Machine-learning estimates, not calculations

Compound, Symmetry, System, Method, Remark, Result
sinoite (Si₂N₂O), -, defect pair of nitrogen-site gallium and silicon-site gallium, ML-predicted HSE, shallow levels aren't counted, trap level E_t − E_v (+2/+3) 0.42 eV
GaAs, -, "interstitial tungsten (Wᵢ) diffusion, q=0", estimated r²SCAN, -, migration barrier 1.19 eV
GaN, -, defect pair of nitrogen-site tellurium and gallium-site yttrium, ML-predicted HSE, -, "E_bind (neutral defects, positive means attraction) -0.02 eV"
HfZrO4, Pc, "B on Hf's site next to N on O's site, an ordered alloy", ML-estimated HSE, -, "E_bind (Fermi level at the conduction band minimum, positive means attraction) -0.35 eV"
4H-SiC, P63mc, F on Si's site next to Sb on C's site, ML-estimated HSE, shallow levels aren't counted, trap level E_t − E_v (+1/+2) 1.18 eV
rutile SnO2, P42/mnm, Cu on Sn's site next to N on O's site, surrogate HSE, -, "E_bind (Cu_Sn′′ + N_O× ⇌ (Cu_Sn-N_O)′′, positive means attraction) 0.6 eV"
monoclinic HfO2, P21/c, Lu on Hf's site next to interstitial O, surrogate HSE, shallow levels aren't counted, trap level E_t − E_v (-1/0) 1.22 eV
alpha-quartz SiO2, P3221, Ag on Si's site next to interstitial C, estimated HSE, shallow levels aren't counted, trap level E_t − E_v (-1/0) 3.07 eV
2H-WSe₂, -, defect pair of selenium-site chlorine and tungsten-site lutetium, ML-HSE, -, "E_bind (Cl_Se• + Lu_W′′ ⇌ (Cl_Se-Lu_W)′, positive means attraction) 1.48 eV"
ZnSe, -, defect pair of zinc-site manganese and a hydrogen interstitial, estimated HSE, -, "E_bind (Fermi level at the valence band maximum, positive means attraction) 0.02 eV"
InGaZnO₄, P2/m, "defect pair of gallium-site boron and a zinc monovacancy, atomically ordered alloy", surrogate HSE, -, "E_bind (B_Ga× + V_Zn′′ ⇌ (B_Ga-V_Zn)′′, positive means attraction) 0.25 eV"
α-quartz GeO₂, P3₁21, defect pair of germanium-site calcium and a sodium interstitial, ML-predicted HSE, -, "E_bind (Ca_Ge× + Naᵢ• ⇌ (Ca_Ge-Naᵢ)•, positive means attraction) 0.96 eV"
zinc-blende ZnS, -, "interstitial tungsten (Wᵢ) diffusion, q=+1", ML-estimated r²SCAN, -, migration barrier 1.02 eV
Si, -, defect pair of substitutional gallium and substitutional phosphorus, ML-HSE, -, "E_bind (Ga_Si′ + P_Si• ⇌ (Ga_Si-P_Si)×, positive means attraction) 0.78 eV"
alpha-Al₂O₃, R3̄c, defect pair of aluminum-site copper and aluminum-site titanium, ML-estimated HSE, -, "E_bind (Cu_Al′′ + Ti_Al× ⇌ (Cu_Al-Ti_Al)′′, positive means attraction) 0.31 eV"
zinc-blende BAs, -, "interstitial zirconium (Zrᵢ) diffusion, q=+2", surrogate r²SCAN, -, migration barrier 2.56 eV
bixbyite In₂O₃, -, defect pair of oxygen-site phosphorus and a chromium interstitial, ML-estimated HSE, shallow levels aren't counted, trap level E_t − E_v (+5/+7) 0.71 eV
hexagonal La₂O₃, -, defect pair of lanthanum-site aluminum and oxygen-site bromine, ML-predicted HSE, shallow levels aren't counted, trap level E_t − E_v (-1/+1) 4.67 eV
ZnO, -, defect pair of zinc-site yttrium and a hydrogen interstitial, ML-estimated HSE, shallow levels aren't counted, trap level E_t − E_v (0/+2) 2.45 eV
monoclinic ZrO2, P21/c, Cu on Zr's site next to Mo on Zr's site, surrogate HSE, -, "E_bind (Cu_Zr× + Mo_Zr•• ⇌ (Cu_Zr-Mo_Zr)••, positive means attraction) 0.41 eV"
AlN, -, defect pair of aluminum-site gallium and a beryllium interstitial, surrogate HSE, shallow levels aren't counted, trap level E_t − E_v (0/+2) 3.79 eV
C, Fd3̄m, defect pair of substitutional antimony and a carbon interstitial, ML-HSE, -, "E_bind (Sb_C• + Cᵢ× ⇌ (Sb_C-Cᵢ)•, positive means attraction) 1.64 eV"
h-BN, P63/mmc, Zn on B's site next to interstitial O, ML-estimated HSE, -, "E_bind (Zn_B× + Oᵢ× ⇌ (Zn_B-Oᵢ)×, positive means attraction) 1.26 eV"
ZnTe, -, "diffusion of tellurium-site sulfur via tellurium vacancies, q=-2", ML-predicted r²SCAN, -, migration barrier 2.17 eV
MgO, -, defect pair of magnesium-site tin and magnesium-site zirconium, surrogate HSE, -, "E_bind (Sn_Mg× + Zr_Mg•• ⇌ (Sn_Mg-Zr_Mg)••, positive means attraction) 0.45 eV"
zinc-blende SiGe, F-43m, "Au on Si's site next to C on Ge's site, an ordered alloy", surrogate HSE, shallow levels aren't counted, trap level E_t − E_v (-2/-1) 0.91 eV
bixbyite Sc₂O₃, -, "interstitial boron (Bᵢ) diffusion, q=+1", ML-predicted HSE, -, migration barrier 1.91 eV
β-Ga₂O₃, -, defect pair of gallium-site magnesium and a copper interstitial, surrogate HSE, -, "E_bind (Mg_Ga′ + Cuᵢ• ⇌ (Mg_Ga-Cuᵢ)×, positive means attraction) 0.67 eV"
CuAu-I ordered InGaAs2, P-4m2, "interstitial K next to interstitial N, an ordered alloy", ML-predicted HSE, -, "E_bind (Fermi level at the valence band maximum, positive means attraction) 0.1 eV"
rutile TiO₂, -, defect pair of titanium-site niobium and oxygen-site sulfur, ML-predicted HSE, -, "E_bind (neutral defects, positive means attraction) -0.01 eV"
beta-Si₃N₄, -, defect pair of nitrogen-site arsenic and silicon-site germanium, ML-HSE, shallow levels aren't counted, trap level E_t − E_v (0/+1) 1.13 eV
CdTe, -, defect pair of tellurium-site selenium and cadmium-site zirconium, estimated HSE, -, "E_bind (Se_Te× + Zr_Cd•• ⇌ (Se_Te-Zr_Cd)••, positive means attraction) 0.05 eV"